Task: estimate the ML-r2SCAN result for Ca5Ni2S (I4/mcm).
Answer: plasma frequency 2.05 eV

Q: What does ML-r2SCAN+rVV10 give for potassium barium tungsten oxide (K2BaW2O8) (R-3m, No. 166)?
A: The bulk modulus is 47.0 GPa.

Q: What does ML-r2SCAN+U on a learned potential's paths give for oxygen diffusing interstitially in alpha-Cr2O3 (path: the easiest)?
A: The migration barrier is 1.02 eV.

Q: What does ML-r2SCAN give for the Pd-Zn compound Pd2Zn3 (P-3m1, No. 164)?
A: The resistivity at 300 K is 9.5 μΩ cm.

Task: estimate the ML model of the study of a defect (r2SCAN+rVV10, against HSE06's band edges) result for cobalt at the nickel position (CoNi) in nickel oxide (NiO2) (P-3m1, No. 164) (remark: further charges may be stable).
Answer: defect's formation energy in mid-gap, under the growth that favours it 0.41 eV

Q: What does ML-HSE06 + SOC give for the InxGa1−xAs (x = 0.4375)–In0.1875Al0.8125As0.75Sb0.25 heterointerface (substrate: InP(001)) (remark: this method failed a lab check)?
A: The electron barrier from the first layer into the second is 0.88 eV.

Q: What does ML-r2SCAN+rVV10 give for the Ni (100)/ML α-In2Se3 (tetrahedral In down) contact?
A: The unrelaxed work of separation is 3.63 J/m².

Task: estimate the ML-r2SCAN result for a-SiO2/(Li,Ba)O_x/a-HfO2 (Li:Ba = 75:25 in the interlayer) (remark: a learned potential made the glass; this method failed a lab check; the HfO2 is largely crystalline).
Answer: threshold shift -1.066 V

Q: What does an ML model of a dielectric-dependent hybrid + SOC give for the CaxPb1−xHfO3 (x = 0.5)–KNbO3 heterointerface (substrate: LaGaO3(001)) (remark: this method failed a lab check)?
A: The hole barrier from the first layer into the second is 1.19 eV.

Q: What does ML-r2SCAN+rVV10 give for La3PS6 (Cm)?
A: The energy of formation is -1.92 eV per atom.

Task: estimate the ML-r2SCAN result for amorphous Si45Ti30Y25 oxynitride with 18% N (remark: a learned potential made the glass).
Answer: estimated gap with tail states 2.51 eV

Q: What does ML-r2SCAN give for Li2ThMoN4 (Pc)?
A: The electronic permittivity by r2SCAN is 6.21.